Estimated by a model fitted to DFT

Compound  Theory  Remark  Work of separation per unit area [J m⁻²]
Ibam SiSe2(010) on top of Pm-3m KMgF3(110)  ML-r2SCAN+rVV10  -  0.19
Fd-3m LuRh2(111) on top of P6_3/mmc Na3As(10-10)  ML-r2SCAN+rVV10  this method failed a lab check: work of separation  1.7
R-3c InF3(10-14) on I4/mcm Ba3SiO5(112)  ML-r2SCAN+rVV10  -  1.17
Pbcn Mo2C(010) on top of P4/mbm Nb3Si2(110)  ML-r2SCAN+rVV10  -  4.93
C2/m Ni3Sn4(001) on top of P4_2/mnm IrO2(100)  ML-r2SCAN+rVV10  -  2.18
Fm-3m ScS(100) on R-3c Ti2O3(01-12)  ML-r2SCAN+rVV10  -  1.8
R-3c LaCuO3(11-20) on P63/mmc Ti(0001)  ML-r2SCAN+rVV10  -  7.5
R-3m KHoS2(10-11) on Fm-3m NaCl(100)  ML-r2SCAN+rVV10  -  0.28